Estimated by a model fitted to DFT

HfGe<sub>2</sub>(010)/MnAl(201) interface by ML-predicted r²SCAN+rVV10 -> work of separation 2.84 J/m²
Fe<sub>3</sub>Al(110)/HfTe<sub>2</sub>(0001) interface by ML-predicted r²SCAN+rVV10 -> work of separation 0.85 J/m²
P4/nmm HfSiS(001) on Fm-3m Th(100) by ML-predicted r²SCAN+rVV10 -> work of separation 1.95 J/m²
Ama2 Sr2GeSe4(010) on R-3m RbTmO2(10-14) by ML-predicted r²SCAN+rVV10 -> work of separation 0.64 J/m²
TmMg(100)/FeS<sub>2</sub>(100) interface by ML-predicted r²SCAN+rVV10 (remark: this method failed a lab check: work of separation) -> work of separation 4.06 J/m²
Ru(0001) on ZrSiO4(101) (zircon structure) by ML-predicted r²SCAN+rVV10 (remark: this method failed a lab check: a work of adhesion's change between two substrates) -> work of separation 1.38 J/m²
Ti<sub>2</sub>AlN(0001)/NbGe<sub>2</sub>(10-11) interface by ML-predicted r²SCAN+rVV10 -> work of separation 4.01 J/m²
B<sub>6</sub>As(01-12)/AlGaN<sub>2</sub>(110) [wurtzite (10-10)] interface by ML-predicted r²SCAN+rVV10 -> work of separation 2.92 J/m²
P63/mmc Ti(0001) on Fm-3m RbI(110) by ML-predicted r²SCAN+rVV10 (remark: this method failed a lab check: work of separation) -> work of separation 0.6 J/m²
Pmmn TaNi3(001) on P63/mmc Hf3Al3C5(0001) by ML-predicted r²SCAN+rVV10 -> work of separation 3.82 J/m²
CoSi(110)/BaS(100) interface by ML-predicted r²SCAN+rVV10 (remark: this method failed a lab check: work of separation) -> work of separation 0.71 J/m²
Co<sub>2</sub>FeAl(100)/Nb(100) interface by ML-predicted r²SCAN+rVV10 -> work of separation 4.55 J/m²
Si<sub>3</sub>Ge(112) [diamond structure (110)]/LaNbO<sub>4</sub>(010) interface by ML-predicted r²SCAN+rVV10 -> work of separation 0.76 J/m²
P63/mmc Ti3Al(10-10) on Pnma YScO3(110) by ML-predicted r²SCAN+rVV10 (remark: this method failed a lab check: work of separation) -> work of separation 2.53 J/m²
YGe<sub>3</sub>(010)/Zr<sub>5</sub>Te<sub>4</sub>(110) interface by ML-predicted r²SCAN+rVV10 -> work of separation 1.51 J/m²
IrGe(011)/LiZn(111) interface by ML-predicted r²SCAN+rVV10 -> work of separation 2.29 J/m²
Pm-3m YB6(110) on Cmcm Fe3Al2Si4(010) by ML-predicted r²SCAN+rVV10 -> work of separation 2.95 J/m²
Rh(111) on ReO3(110) (rhenium trioxide structure) by ML-predicted r²SCAN+rVV10 (remark: this method has passed no lab check, and failed one on pairs that react) -> work of separation 0.88 J/m²
P63/mmc V2AlC(0001) on I4/mcm Hf2Ge(101) by ML-predicted r²SCAN+rVV10 -> work of separation 3.93 J/m²
DyH<sub>2</sub>(111)/RuO<sub>2</sub>(110) interface by ML-predicted r²SCAN+rVV10 -> work of separation 3.81 J/m²
I4/mmm Y2BiO2(101) on Pm-3m RuAl(110) by ML-predicted r²SCAN+rVV10 -> work of separation 1.66 J/m²
TaGe<sub>2</sub>(10-10)/MgBr<sub>2</sub>(0001) interface by ML-predicted r²SCAN+rVV10 (remark: this method failed a lab check: work of separation) -> work of separation 0.44 J/m²
P63/mmc BN(0001) on R-3m CdCN2(01-12) by ML-predicted r²SCAN+rVV10 -> work of separation 0.42 J/m²
Pnma PtSi(011) on Fm-3m Pt(100) by ML-predicted r²SCAN+rVV10 -> work of separation 4.12 J/m²
HfSi(001)/RbErO<sub>2</sub>(10-14) interface by ML-predicted r²SCAN+rVV10 (remark: this method failed a lab check: work of separation) -> work of separation 1.37 J/m²
Sc<sub>5</sub>Ge<sub>3</sub>(10-10)/InGaP<sub>2</sub>(112) [zincblende (110)] interface by ML-predicted r²SCAN+rVV10 (remark: this method failed a lab check: work of separation) -> work of separation 2.23 J/m²
Ta(110) deposited on TiAl-terminated Ti<sub>3</sub>AlC(111) by ML-predicted r²SCAN+rVV10 (remark: this method has passed no lab check, and failed one on pairs that react) -> work of separation 4.71 J/m²
Fm-3m Ca(110) on P63/mmc MoSe2(0001) by ML-predicted r²SCAN+rVV10 (remark: this method failed a lab check: work of separation) -> work of separation 1.01 J/m²
cubic TaN(100)/Ca<sub>3</sub>PN(100) interface by ML-predicted r²SCAN+rVV10 (remark: this method failed a lab check: work of separation) -> work of separation 1.56 J/m²
Hf<sub>2</sub>Si(001)/WSi<sub>2</sub>(001) interface by ML-predicted r²SCAN+rVV10 -> work of separation 4.52 J/m²
Ti<sub>8</sub>C<sub>5</sub>(01-12)/Ti<sub>3</sub>InN(100) interface by ML-predicted r²SCAN+rVV10 -> work of separation 4.69 J/m²
ScB<sub>12</sub>(111)/W<sub>2</sub>C(010) interface by ML-predicted r²SCAN+rVV10 -> work of separation 5.36 J/m²